Estimates, from a fitted model

Columns: ML-estimated formation enthalpy [eV/atom]; ML-estimated bulk modulus B [gigapascals]; ML-estimated modulus of rigidity [gigapascals]
triclinic CuAs0.3P0.7O5.5Na4 (P-1) = -1.99, 54, 26.0
Hf3Sc4O12 = -3.90, 187, 100
Gd3SbS3F8 = -3.13, 60, 26.8
Ba2GeH2O5 = -2.32, 59, 26.6
Co2.11Fe0.89O4 = -1.48, 198, 63
cubic Sn9Pd (Fm-3m) = -0.19, 57, 17.3
europium tribromide = -2.03, 23.8, 11.0
HgTePbO5 = -1.07, 88, 30.3
SrRh3 = -0.17, 130, 52
lutetium tribromide = -2.12, 17.7, 9.2
Li3Tc3PS10 = -0.82, 38.8, 19.9
Ca0.65Fe0.35O = -2.64, 111, 63
tetragonal CeMg2H7 (P41212) = -0.45, 54, 39.6
AgH2BrO = -0.75, 26.3, 8.4
Mo3S7 = -0.88, 47.3, 35.4
BaCu3Se4 = -0.70, 55, 19.3